Approximate values from a learned model for real and hypothetical materials (not first-principles results):

Formula  Symmetry  Method  Interband ε2 (1.5 eV)
LaNiPt2Ga4  R-3m  ML-r2SCAN  17
NdIr2Ge2  I4/mmm  ML-r2SCAN  17
Sr2MgAu3Al4  P-4m2  ML-r2SCAN  17
Ba3Cu4Ge7  C2/m  ML-r2SCAN  21
Dy3Y3MgS8  R-3m  ML-r2SCAN  2.0
MgCoGa2  Cmcm  ML-r2SCAN  23
Ti3NbCu3Pd3  R3  ML-r2SCAN  31
La3Y21Co8Si16Sb24  R-3m  ML-r2SCAN  17